Values estimated by a neural network.

Task: estimate the ML-r²SCANh result for Ba3Sr3Sn2N2 (Pm-3m).
Answer: formation enthalpy -0.7 eV/atom

Task: estimate the ML-r²SCAN+rVV10 with HSE06 band edges result for Fe(110) on AlN(11−20) (wurtzite structure).
Answer: electron Schottky barrier 2.8 eV

Q: What does ML-r2SCAN give for RhPd4In5 (P4/mmm)?
A: The bulk modulus B0 is 142 GPa.

Q: What does ML-r²SCAN+U and HSE06 give for MnGaF5 (Cmcm)?
A: The ε(0) is 8.